# A fitted model's guesses for possibly hypothetical materials (not first-principles results)

We ran ML-r2SCAN+rVV10 on double-layer NbAsSe (remark: this method failed a lab check) and found that its work of separation is 0.430 J m⁻².

When La$_3$AgSn$_3$ [Cm, #8] is calculated with ML-r2SCAN, the E$_{form}$ is -0.80 eV/atom.

We ran ML-r2SCANh on Sr$_3$Sc$_2$O$_6$ [I4/mmm, #139] and found that its low-frequency dielectric constant is 21.6.

When GdSBr(010) surface [P2$_1$/c, #14] is calculated with ML-r2SCAN+rVV10, the surface energy σ is 0.43 J m⁻².

When Gd$_2$Ni$_2$Al [Cmmm, #65] is calculated with ML-PBEsol, the electrical resistivity at 300 K is 28.2 micro-ohm cm.

When Cs2CoPt2S4 [Fmmm] is calculated with ML-r2SCAN+rVV10, the effective mass of electrons is 2.26 m_0.

We ran ML-r2SCAN on amorphous ZrMgSi (atomic ratio Zr:Mg:Si = 18:4:78) (remark: a learned potential made the glass; the modulus is about 15% above a fully relaxed glass's) and found that its Young modulus is 110 GPa.

When TaCN$_3$(11$\bar{2}$0) surface [R$\bar{3}$c, #167] is calculated with ML-r2SCAN, the surface energy σ is 0.77 J m⁻².

We ran ML-r2SCAN on SrPb$_2$Fe$_2$ [P6$_3$/mmc, #194] and found that its bulk modulus is 50.4 GPa.

We ran ML-r2SCAN+rVV10 on a neutral S vacancy in Zn2SiGeRh4S12 [P41212] (S-rich) and found that its ΔE$_f$ is 2.45 eV.

When CrBi$_3$S$_2$O$_2$ [P2$_1$, #4] is calculated with ML-HSE06, the estimated band gap E$_g$ is 0.00 eV.

When rubidium dimolybdate (Rb$_2$Mo$_2$O$_7$) [Ama2, #40] is calculated with ML-HSE06 (remark: without LO-TO splitting), the highest Γ-point phonon frequency is 974 cm⁻¹.

We ran ML-r2SCAN+rVV10 on barium hexafluoroantimonate (BaSb$_2$F$_{12}$) [I4/mmm, #139] and found that its estimated band gap E$_g$ is 5.79 eV.

We ran an ML model of the study of adsorption in HSE06 (starting from r2SCAN+rVV10's structures) on Pd$_2$Pt$_3$Zn$_2$(110) surface [C2/m, #12] and found that its ΔE$_{ads}$(CO) at the HSE06 level is -1.80 eV.

We ran ML-r2SCAN+U on Ra$_2$SrFe$_2$HfO$_8$(100) surface [P4/mmm, #123] and found that its surface energy σ is 1.10 J m⁻².

When C$_9$H$_{10}$N$_2$O [P$\bar{1}$, #2] is calculated with ML-r2SCAN, the high-frequency dielectric constant is 2.94.